CaIr2As2(001) surface [I4/mmm, no. 139] was studied in ML-r2SCAN+rVV10, where its electron work function equals 2.51 eV.
La–Ge–Se–S glass (7 at.% La, 10 at.% Ge, 50 at.% Se and 33 at.% S) was studied in ML-r2SCAN (remark: a learned potential made the glass), where its low-frequency dielectric constant equals 8.8.
TaMn2Fe2Ni2Se7 [P2_1/m, no. 11] was studied in ML-r2SCAN+rVV10, where its estimated energy band gap equals 0.00 eV.
Within an ML model of a dielectric-dependent hybrid + SOC, Ca0.5Pb0.5GeO3/NaTa0.5Nb0.5O3 on Ba0.5Pb0.5TiO3(001) (remark: this method failed a lab check) is found to have a conduction-band edge of NaTa0.5Nb0.5O3 above that of Ca0.5Pb0.5GeO3 of 1.07 eV.
Within ML-r2SCAN, Nb3Ir deposited on ZnSe (110) is found to have an interface energy E_int of 1.06 J m⁻².
Within ML-r2SCAN+rVV10, amorphous Ni51Sn42In7 oxide (remark: a learned potential made the glass) is found to have a gravimetric density of 6.35 g/cm³.
Within ML-r2SCAN, CoNiSiP [Pmc2_1, no. 26] (remark: without LO-TO splitting) is found to have a top zone-centre optical mode of 456 cm-1.
A P interstitial in zinc-blende ScP was studied in ML-HSE06 (remark: further charges may be stable), where its (0/1-) thermodynamic transition level above the valence band edge equals 1.35 eV.
K2CaH4 [Pnma, no. 62] was studied in ML-HSE06, where its electronic part of the relative permittivity (ε_el) equals 2.76.
Ca vacancy (Va_Ca) diffusion in CaTi2O5 [C2/m, no. 12] (ion charge: 2, path: the easiest) was studied in ML-r2SCAN on a learned potential's paths, where its migration energy barrier equals 2.01 eV.
Within ML-r2SCAN, a dilute Se solute in Be [I41/amd] is found to have a heat of solution with respect to the pure elemental solute of 2.49 eV.
Within ML-HSE06, Sr3O2S(001) surface [Immm, no. 71] (from the bulk band edges) is found to have an IP of 4.52 eV.